Estimates, from a fitted model

# ML-estimated phonon thermal conductivity [W/(m K)]; ML-estimated characteristic Debye temperature [kelvin]
TiOS, 4.44 435
Bi2Cd2Eu, 1.30 142
Ge2In2Te5, 0.76 169
cubic Fe₀.₅₈Co₀.₄₂Ge (P2₁3), 2.97 388
Ce3Ni4Yb4 (Immm), 2.77 158
CuIn₀.₁₆Al₀.₈₄Te₂, 4.32 221
Al₃Cr, 7.4 566
Ga₇Al₀.₉₂Cu₀.₀₈P₈, 34.0 438